crystal	symmetry	theory	result
ordered Sr₀.₅Ca₀.₅SnAsP	Cmc2₁	ML-r2SCAN+rVV10 and r2SCAN	largest clamped film e31f 0.82 C/m²
Ti₂IrIn	F4̄3m	ML-r²SCAN	interband ε2 (1.5 eV) 15.9